Machine-learning estimates, not calculations

{"compound": "HoHg(110) [Pm-3m] on Ni(100) [Fm-3m]", "method": "ML-predicted r2SCAN+rVV10", "work of separation W_sep [J/m2]": 3.27}
{"compound": "Mg2NF(001) [I41/amd] on BaHfN2(001) [P4/nmm]", "method": "ML-predicted r2SCAN+rVV10", "work of separation W_sep [J/m2]": 1.56}
{"compound": "Ag(111) [Fm-3m] on K(110) [Im-3m]", "method": "ML-predicted r2SCAN+rVV10", "work of separation W_sep [J/m2]": 0.94}
{"compound": "PtSi(011) [Pnma] on InGaN2(110) [Pmc21] [wurtzite (10-10)]", "method": "ML-predicted r2SCAN+rVV10", "remark": "this method failed a lab check: work of separation", "work of separation W_sep [J/m2]": 3.14}
{"compound": "Pd(111) [Fm-3m] on Mo5Si3(101) [I4/mcm]", "method": "ML-predicted r2SCAN+rVV10", "work of separation W_sep [J/m2]": 4.63}
{"compound": "GaBO3(10-14) [R-3c] on OsSi(100) [P213]", "method": "ML-predicted r2SCAN+rVV10", "work of separation W_sep [J/m2]": 1.42}
{"compound": "Pm-3m PrMg(100) on Pnma Fe3C(110)", "method": "ML-predicted r2SCAN+rVV10", "work of separation W_sep [J/m2]": 2.82}
{"compound": "Cd(0001) deposited on orthorhombic perovskite-type NaTaO3(010)", "method": "ML-predicted r2SCAN+rVV10", "remark": "this method failed a lab check: a work of adhesion's change between two substrates", "work of separation W_sep [J/m2]": 0.45}
{"compound": "I41md TaP(001) on Fm-3m Pt(110)", "method": "ML-predicted r2SCAN+rVV10", "work of separation W_sep [J/m2]": 5.63}
{"compound": "PrCd(111) [Pm-3m] on CuAu3(111) [Pm-3m]", "method": "ML-predicted r2SCAN+rVV10", "work of separation W_sep [J/m2]": 2.59}
{"compound": "ZrGe2(001) [Cmcm] on K3Sb(10-11) [P63/mmc]", "method": "ML-predicted r2SCAN+rVV10", "remark": "this method failed a lab check: work of separation", "work of separation W_sep [J/m2]": 0.63}
{"compound": "V3B2(201) [P4/mbm] on Ag(100) [Fm-3m]", "method": "ML-predicted r2SCAN+rVV10", "work of separation W_sep [J/m2]": 2.73}
{"compound": "YRh2(100) [Fd-3m] on K3AuO(100) [Pm-3m]", "method": "ML-predicted r2SCAN+rVV10", "remark": "this method failed a lab check: work of separation", "work of separation W_sep [J/m2]": 1.05}
{"compound": "MoB(001) [I41/amd] on Li2Se(111) [Fm-3m]", "method": "ML-predicted r2SCAN+rVV10", "remark": "this method failed a lab check: work of separation", "work of separation W_sep [J/m2]": 0.63}
{"compound": "Nb3Sn(111) [Pm-3n] on CdCl2(0001) [R-3m]", "method": "ML-predicted r2SCAN+rVV10", "remark": "this method failed a lab check: work of separation", "work of separation W_sep [J/m2]": 0.6}
{"compound": "HfW2(100) [Fd-3m] on Nb3Te(110) [Pm-3n]", "method": "ML-predicted r2SCAN+rVV10", "work of separation W_sep [J/m2]": 5.85}
{"compound": "TiB2(10-11) [P6/mmm] on CuAl(11-2) [C2/m]", "method": "ML-predicted r2SCAN+rVV10", "work of separation W_sep [J/m2]": 3.16}
{"compound": "Pm-3m LaPd3(111) on Fm-3m VN(100)", "method": "ML-predicted r2SCAN+rVV10", "work of separation W_sep [J/m2]": 1.85}
{"compound": "Hf3Al3C5(0001) [P63/mmc] on AlP(110) [F-43m]", "method": "ML-predicted r2SCAN+rVV10", "remark": "this method failed a lab check: work of separation", "work of separation W_sep [J/m2]": 2.05}
{"compound": "GaSe(0001) [P-6m2] on LiO(0001) [P63/mmc]", "method": "ML-predicted r2SCAN+rVV10", "work of separation W_sep [J/m2]": 0.35}
{"compound": "CdS(11-20) [P63mc] on Sr3GeO(100) [Pnma]", "method": "ML-predicted r2SCAN+rVV10", "work of separation W_sep [J/m2]": 1.32}
{"compound": "Pt(110) [Fm-3m] on TeO2(110) [P41212]", "method": "ML-predicted r2SCAN+rVV10", "remark": "this method failed a lab check: work of separation", "work of separation W_sep [J/m2]": 1.3}
{"compound": "B13C2(01-12) [R-3m] on Ba3As2O8(0001) [R-3m]", "method": "ML-predicted r2SCAN+rVV10", "remark": "this method failed a lab check: work of separation", "work of separation W_sep [J/m2]": 0.9}
{"compound": "I4/mmm WSi2(001) on F-43m YNiSb(110)", "method": "ML-predicted r2SCAN+rVV10", "remark": "this method failed a lab check: work of separation", "work of separation W_sep [J/m2]": 2.5}